Rough figures, taken from calculations and perturbed at random

{"formula": "4H-SiC", "sg": "P63mc", "case": "Al on Si's site next to Ge on Si's site", "xc": "approximate HSE06", "Fermi-level-dependent binding energy at the valence band's top [eV]": -0.13}
{"formula": "monoclinic HfO2", "sg": "P21/c", "case": "Sr on Hf's site next to Ta on Hf's site", "xc": "approximate HSE06", "binding energy (positive if they attract) (Sr_Hf(-2) + Ta_Hf(-1) → Sr_Hf–Ta_Hf(-3)) [eV]": -0.18}